1. TaNbO5 in P21/c, #14: ML-r2SCAN atomization energy per atom 7.08 eV/atom
2. RaSi7P10 in P1, #1: ML-r2SCAN longitudinal piezoelectric g constant maximised over direction 21 mV m/N